ML-r2SCAN with HSE06 band edges predicts that a missing O atom (v_O) in sillenite Bi12GeO20 (optimal growth conditions for forming the defect) (remark: further charges may be stable) has a defect formation energy with E_F halfway between the VBM and CBM of 0.4 eV.
ML-r2SCAN+rVV10 with HSE06 band edges gives substitutional Br on the Te site (Br_Te) in Cs2Te3 (Cmc2_1) (optimal growth conditions for forming the defect) (remark: further charges may be stable) a defect formation energy with E_F halfway between the VBM and CBM of 0.5 eV.
an ML model of the study of a defect (r2SCAN+rVV10, against HSE06's band edges, with one trapped carrier's self-interaction removed) predicts that Al on Mg's site in Mg3HgTe4 (P-43m) (remark: further charges may be stable) has a defect formation energy E_f (E_F at midgap, most favorable chemical potentials) of 0.0 eV.
an ML model of the study of a defect (r2SCAN, against HSE06's band edges) predicts that Fe in an interstitial position (Fe_i) in Ag3Ge5P6 (I-43m) (remark: further charges may be stable) has a defect formation energy E_f (E_F at midgap, most favorable chemical potentials) of 2.6 eV.
ML-r2SCAN+rVV10 with HSE06 band edges predicts that a Ca interstitial (Ca_i) in Ba3Ca21Bi8N8 (P4_2/m) (optimal growth conditions for forming the defect) (remark: further charges may be stable) has a defect formation energy with E_F halfway between the VBM and CBM of 1.9 eV.
an ML model of the study of a defect (r2SCAN, against HSE06's band edges) predicts that interstitial N in Bi2Mo3O12 (P21/c) (remark: further charges may be stable) has a defect formation energy E_f (E_F at midgap, most favorable chemical potentials) of 4.3 eV.
ML-r2SCAN+rVV10 with HSE06 band edges gives substitutional F on the Te site (F_Te) in MoTe2 (R3m) (optimal growth conditions for forming the defect) (remark: further charges may be stable) a defect formation energy with E_F halfway between the VBM and CBM of 1.7 eV.
ML-r2SCAN with HSE06 band edges gives substitutional C on the O site (C_O) in LaAlO3 (R-3c) (optimal growth conditions for forming the defect) (remark: further charges may be stable) a defect formation energy with E_F halfway between the VBM and CBM of 3.8 eV.
ML-r2SCAN with HSE06 band edges predicts that an O-on-F antisite defect (O_F) in BaWSeO5F2 (P2_1/c) (optimal growth conditions for forming the defect) (remark: further charges may be stable) has a defect formation energy with E_F halfway between the VBM and CBM of 0.8 eV.
ML-r2SCAN+rVV10 with HSE06 band edges gives substitutional N on the Te site (N_Te) in AgCd2AlTe4 (I-42m) (optimal growth conditions for forming the defect) (remark: further charges may be stable) a defect formation energy with E_F halfway between the VBM and CBM of 3.7 eV.
ML-r2SCAN+rVV10 with HSE06 band edges gives a S interstitial (S_i) in Ba3UVS6 (Pc) (optimal growth conditions for forming the defect) (remark: further charges may be stable) a defect formation energy with E_F halfway between the VBM and CBM of 1.0 eV.
an ML model of the study of a defect (r2SCAN, against HSE06's band edges) gives H in an interstitial position (H_i) in InO (I4/mmm) (remark: further charges may be stable) a defect formation energy E_f (E_F at midgap, most favorable chemical potentials) of 1.0 eV.
ML-r2SCAN with HSE06 band edges predicts that H in an interstitial position (H_i) in BaB2 (Pnma) (optimal growth conditions for forming the defect) (remark: further charges may be stable) has a defect formation energy with E_F halfway between the VBM and CBM of 0.3 eV.
ML-r2SCAN with HSE06 band edges predicts that substitutional vanadium on the Cu site in La3CuGeS7 (P6_3) (optimal growth conditions for forming the defect) (remark: further charges may be stable) has a defect formation energy with E_F halfway between the VBM and CBM of 0.9 eV.
an ML model of the study of a defect (r2SCAN+rVV10, against HSE06's band edges) gives H in an interstitial position (H_i) in Hg2CdTe2S (Cmc2_1) (remark: further charges may be stable) a defect formation energy E_f (E_F at midgap, most favorable chemical potentials) of 1.0 eV.
ML-r2SCAN+rVV10 with HSE06 band edges gives interstitial H in Sc2GeTe4 (C2/m) (in the growth that favours it most) (remark: further charges may be stable) a defect formation energy with E_F halfway between the VBM and CBM of 1.5 eV.